Machine-learning estimates for known or invented materials

[ML-HSE06 with spin–orbit coupling] cadmium sulfide/In0.75Ga0.25As0.125P0.875 interface, strained to InP (001) (remark: this method failed a lab check): conduction band discontinuity ΔEc (positive if higher in In0.75Ga0.25As0.125P0.875) = 0.19 eV
[ML-HSE06 with spin–orbit coupling] zinc oxide/In0.0625Al0.8125Ga0.125N interface, strained to GaN (0001) (remark: this method failed a lab check): conduction band discontinuity ΔEc (positive if higher in In0.0625Al0.8125Ga0.125N) = 1.18 eV
[ML-HSE06 with spin–orbit coupling] GaAs0.5625P0.4375/In0.3125Ga0.6875As on In0.9625Ga0.0375P(001) (remark: this method failed a lab check): conduction band discontinuity ΔEc (positive if higher in In0.3125Ga0.6875As) = -0.42 eV
[ML-HSE06 with spin–orbit coupling] In0.3125Ga0.6875P/GaAs0.8125P0.1875 on GaAs(001) (remark: this method failed a lab check): conduction band discontinuity ΔEc (positive if higher in GaAs0.8125P0.1875) = -0.15 eV
[ML-HSE06 with spin–orbit coupling] In0.125Al0.6875Ga0.1875N/aluminum nitride interface, strained to Al0.375Ga0.625N (0001) (remark: this method failed a lab check): conduction band discontinuity ΔEc (positive if higher in AlN) = 1.06 eV
[ML-HSE06 with spin–orbit coupling] indium phosphide/AlSb0.6875P0.3125 interface, strained to InP (110) (remark: this method failed a lab check): conduction band discontinuity ΔEc (positive if higher in AlP0.3125Sb0.6875) = 0.46 eV
[ML-HSE06 with spin–orbit coupling] In0.4375Ga0.5625As/AlAs0.625P0.375 on AlP(110) (remark: this method failed a lab check): conduction band discontinuity ΔEc (positive if higher in AlAs0.625P0.375) = 0.10 eV
[ML-HSE06 with spin–orbit coupling] In0.625Ga0.375As0.875Sb0.125/InSb0.3125P0.6875 interface, strained to In0.875Al0.125As (001) (remark: this method failed a lab check): conduction band discontinuity ΔEc (positive if higher in InP0.6875Sb0.3125) = 0.34 eV
[ML-HSE06 with spin–orbit coupling] indium phosphide/Cd0.5Zn0.5S interface, strained to GaAs0.8125P0.1875 (001) (remark: this method failed a lab check): conduction band discontinuity ΔEc (positive if higher in Zn0.5Cd0.5S) = 0.01 eV
[ML-HSE06 with spin–orbit coupling] Si0.53125Ge0.34375Sn0.125/aluminum phosphide interface, strained to GaAs (001) (remark: this method failed a lab check): conduction band discontinuity ΔEc (positive if higher in AlP) = -0.31 eV
[ML-HSE06 with spin–orbit coupling] Al0.9375In0.0625P/In0.4375Al0.25Ga0.3125As0.4375Sb0.5625 interface, strained to GaP (001) (remark: this method failed a lab check): conduction band discontinuity ΔEc (positive if higher in In0.4375Al0.25Ga0.3125As0.4375Sb0.5625) = 0.03 eV
[ML-HSE06 with spin–orbit coupling] In0.3125Ga0.6875As0.125Sb0.875/Al0.4375Ga0.5625As0.0625Sb0.9375 on InP(001) (remark: this method failed a lab check): conduction band discontinuity ΔEc (positive if higher in Al0.4375Ga0.5625As0.0625Sb0.9375) = 0.30 eV
[ML-HSE06 with spin–orbit coupling] Al0.625Ga0.375As0.6875P0.3125/In0.1875Al0.1875Ga0.625P interface, strained to InP (001) (remark: this method failed a lab check): conduction band discontinuity ΔEc (positive if higher in In0.1875Al0.1875Ga0.625P) = -0.03 eV
[ML-HSE06 with spin–orbit coupling] Ga0.6875In0.3125N/Zn0.625Mg0.375O interface, strained to Mg0.0625Zn0.9375O (0001) (remark: this method failed a lab check): conduction band discontinuity ΔEc (positive if higher in Mg0.375Zn0.625O) = 0.96 eV
[ML-HSE06 with spin–orbit coupling] In0.75Al0.25As0.1875P0.8125/Al0.5Ga0.5As0.875Sb0.125 interface, strained to GaAs (110) (remark: this method failed a lab check): conduction band discontinuity ΔEc (positive if higher in Al0.5Ga0.5As0.875Sb0.125) = 0.19 eV
[ML-HSE06 with spin–orbit coupling] In0.1875Al0.125Ga0.6875As/Ga0.4375Al0.5625As interface, strained to AlAs0.125Sb0.875 (110) (remark: this method failed a lab check): conduction band discontinuity ΔEc (positive if higher in Al0.5625Ga0.4375As) = 0.49 eV
[ML-HSE06 with spin–orbit coupling] Ga0.0625Al0.9375Sb/In0.875Al0.125As0.625Sb0.375 interface, strained to InAs (001) (remark: this method failed a lab check): conduction band discontinuity ΔEc (positive if higher in In0.875Al0.125As0.625Sb0.375) = -1.04 eV
[ML-HSE06 with spin–orbit coupling] Ga0.6875In0.3125Sb/Ga0.3125Al0.6875Sb interface, strained to GaSb (001) (remark: this method failed a lab check): conduction band discontinuity ΔEc (positive if higher in Al0.6875Ga0.3125Sb) = 0.58 eV
[ML-HSE06 with spin–orbit coupling] CdSe/Hg0.625Zn0.0625Cd0.3125Se on ZnTe(110) (remark: this method failed a lab check): conduction band discontinuity ΔEc (positive if higher in Hg0.625Zn0.0625Cd0.3125Se) = -0.71 eV
[ML-HSE06 with spin–orbit coupling] InAs/In0.1875Al0.8125As0.125Sb0.875 on InAs(001) (remark: this method failed a lab check): conduction band discontinuity ΔEc (positive if higher in In0.1875Al0.8125As0.125Sb0.875) = 1.38 eV
[ML-HSE06 with spin–orbit coupling] InP/In0.6875Al0.25Ga0.0625As0.9375Sb0.0625 on InP(001) (remark: this method failed a lab check): conduction band discontinuity ΔEc (positive if higher in In0.6875Al0.25Ga0.0625As0.9375Sb0.0625) = -0.14 eV
[ML-HSE06 with spin–orbit coupling] gallium antimonide/In0.9375Al0.0625As0.4375Sb0.5625 interface, strained to InAs (001) (remark: this method failed a lab check): conduction band discontinuity ΔEc (positive if higher in In0.9375Al0.0625As0.4375Sb0.5625) = -0.53 eV
[ML-HSE06 with spin–orbit coupling] In0.625Ga0.375As0.6875P0.3125/In0.5Ga0.5As0.6875Sb0.3125 interface, strained to In0.875Al0.125As (001) (remark: this method failed a lab check): conduction band discontinuity ΔEc (positive if higher in In0.5Ga0.5As0.6875Sb0.3125) = 0.05 eV
[ML-HSE06 with spin–orbit coupling] In0.0625Al0.625Ga0.3125Sb/indium phosphide interface, strained to Hg0.5Mg0.5Se (110) (remark: this method failed a lab check): conduction band discontinuity ΔEc (positive if higher in InP) = -0.90 eV
[ML-HSE06 with spin–orbit coupling] silicon/Si0.6875Ge0.1875Sn0.125 interface, strained to Si0.53125Sn0.46875 (001) (remark: this method failed a lab check): conduction band discontinuity ΔEc (positive if higher in Si0.6875Ge0.1875Sn0.125) = 0.35 eV
[ML-HSE06 with spin–orbit coupling] scandium/Ge0.3125Si0.6875 interface, strained to Si (001) (remark: this method failed a lab check): conduction band discontinuity ΔEc (positive if higher in Si0.6875Ge0.3125) = -0.15 eV
[ML-HSE06 with spin–orbit coupling] Cd0.9375Mg0.0625S0.5Te0.5/Ga0.875Al0.125Sb interface, strained to GaSb (001) (remark: this method failed a lab check): conduction band discontinuity ΔEc (positive if higher in Al0.125Ga0.875Sb) = 0.42 eV
[ML-HSE06 with spin–orbit coupling] Al0.6875In0.3125P/Ge0.53125Si0.46875 interface, strained to Ge (110) (remark: this method failed a lab check): conduction band discontinuity ΔEc (positive if higher in Si0.46875Ge0.53125) = -0.14 eV
[ML-HSE06 with spin–orbit coupling] Al0.25Ga0.75As0.0625Sb0.9375/InAs0.75Sb0.25 on Al0.75Ga0.25Sb(001) (remark: this method failed a lab check): conduction band discontinuity ΔEc (positive if higher in InAs0.75Sb0.25) = -0.93 eV
[ML-HSE06 with spin–orbit coupling] indium arsenide/Hg0.25Mg0.75S0.9375Te0.0625 interface, strained to GaAs (001) (remark: this method failed a lab check): conduction band discontinuity ΔEc (positive if higher in Hg0.25Mg0.75S0.9375Te0.0625) = 0.50 eV
[ML-HSE06 with spin–orbit coupling] indium phosphide/CdS0.6875Se0.25Te0.0625 interface, strained to InP (001) (remark: this method failed a lab check): conduction band discontinuity ΔEc (positive if higher in CdS0.6875Se0.25Te0.0625) = -0.24 eV
[ML-HSE06 with spin–orbit coupling] Ge0.75Si0.25/Ge0.5Si0.5 interface, strained to Si0.65625Ge0.34375 (001) (remark: this method failed a lab check): conduction band discontinuity ΔEc (positive if higher in Si0.5Ge0.5) = -0.10 eV